Predictions of a model fitted to DFT for known or invented materials

We ran ML-r2SCAN on Ca2ZnAu2Ga3 in P4/mnc and found that its solar-weighted absorptance of an optically thick sample is 32 %.

When Cr6WAl in Pm-3 is calculated with ML-r2SCAN, the solar-weighted absorptance of an optically thick sample is 40 %.

When Y3Zn3P8 in C2/m is calculated with ML-r2SCAN, the solar-weighted absorptance of an optically thick sample is 60 %.

We ran ML-r2SCAN on Mn9Fe6Ni15Pt10 in P-3m1 and found that its solar-weighted absorptance of an optically thick sample is 38 %.

When Th2Mg6Si3PIr8 in R-3m is calculated with ML-r2SCAN, the solar-weighted absorptance of an optically thick sample is 46 %.

We ran ML-r2SCAN on ordered CoIn0.5Ga1.5 in C2/c and found that its solar-weighted absorptance of an optically thick sample is 46 %.

When Y11Mg4Zn2Ga in R3m is calculated with ML-r2SCAN, the solar-weighted absorptance of an optically thick sample is 42 %.

When La5Sb6Te9 in Cmcm is calculated with ML-r2SCAN, the solar-weighted absorptance of an optically thick sample is 53 %.